These notes report only estimates from a machine-learned model of what the named methods would give, not calculations or measurements. Some random noise has been added.

With ML-predicted HSE06, the pair binding energy for neutral defects (energy released on pairing) for the Ag-Nb pair (Ag_{i}–Nb_{Si}) in hafnium silicate (HfSiO4) (I41/amd) is about 0.6 eV.
For a system consisting of the P–La complex (PSr–LaSr) in tetragonal strontium titanate, the ML-predicted HSE06 complex binding energy (neutral defects, positive = bound) is 0.5 eV.
Estimated binding energy (positive if they attract) (between neutral defects) for the Cl–Ag complex (Cl_O–Ag_i) in ceria (CeO2) (ML-predicted HSE06): -0.2 eV.
ML-predicted HSE06 puts the binding energy (positive if they attract) (between neutral defects) for a gallium–vacancy defect pair (GaGe–VGe) in tetragonal GeO2 at -0.10 eV.
In ML-predicted HSE06, the association energy for neutral pair from neutral constituents (> 0 is attractive) associated with a defect pair of Au in an interstitial position and P replacing O in baddeleyite (ZrO2) is 2.0 eV.
If ML-predicted HSE06 is used for the Se_N-Ag_i associate in wurtzite AlN (P63mc), the resulting Eb (neutral defects, positive = bound) is -0.5 eV.
ML-predicted HSE06 puts the binding energy (positive if they attract) (between neutral defects) for As on O's site next to Ni on Y's site in cubic Y2O3 (Ia-3) at about 3.2 eV.
Here the E_bind for neutral defects (positive = bound) for the complex formed by Nb in an interstitial position and B in an interstitial position (Nb_{i}–B_{i}) in θ-Al2O3 is given by ML-predicted HSE06 as about 2.6 eV.
Within the ML-predicted HSE06 approximation, the pairing energy (positive if bound) for neutral pair from neutral constituents for a complex of a vanadium-on-indium substitution and molybdenum in an interstitial position in CuAu-type InGaAs2 (an ordered alloy) takes the value 1.69 eV.
Going by ML-predicted HSE06, the binding energy (positive if they attract) (between neutral defects) for a Cr–F defect pair (Cr_i–F_N) in h-BN (P6_3/mmc) should be 3.2 eV.
